{"formula": "IrSi on diamond(110)", "xc": "ML-DFT (r2SCAN)", "interfacial energy σ [J m-2]": 4.02}
{"formula": "Pd₂As/ZnO(0001̄)", "xc": "ML-DFT (r2SCAN)", "interfacial energy σ [J m-2]": 1.22}
{"formula": "CaSi/InGaP₂(001)", "xc": "ML-DFT (r2SCAN)", "interfacial energy σ [J m-2]": -0.55}
{"formula": "Ru₂P/diamond(100)", "xc": "ML-DFT (r2SCAN)", "interfacial energy σ [J m-2]": 3.98}
{"formula": "Mo₃Ga/InGaP₂(110)", "xc": "ML-DFT (r2SCAN)", "interfacial energy σ [J m-2]": 1.21}
{"formula": "NbCrN/3C-SiC(100)", "xc": "ML-DFT (r2SCAN)", "interfacial energy σ [J m-2]": 0.48}
{"formula": "WSi₂/In₂AsP(110)", "xc": "ML-DFT (r2SCAN)", "interfacial energy σ [J m-2]": 1.87}
{"formula": "RhPb/AlGaN₂(101̄0)", "xc": "ML-DFT (r2SCAN)", "interfacial energy σ [J m-2]": 1.89}
{"formula": "MoPt₂Si₃/4H-SiC(0001̄)", "xc": "ML-DFT (r2SCAN)", "interfacial energy σ [J m-2]": 1.36}
{"formula": "MgCu2 on InP(110)", "xc": "ML-DFT (r2SCAN)", "interfacial energy σ [J m-2]": 0.42}
{"formula": "TaNi₂Ga/O-terminated diamond(111)", "xc": "ML-DFT (r2SCAN)", "interfacial energy σ [J m-2]": -4.29}
{"formula": "WN/Ga₂AsSb(001)", "xc": "ML-DFT (r2SCAN)", "interfacial energy σ [J m-2]": -1.02}